ML estimates for known or invented materials (not first-principles results)

ML-r2SCAN run on cubic double perovskite Sr₂InSbO₆ (110) surface, from the bulk band edges finished: ionization potential = 6.75 eV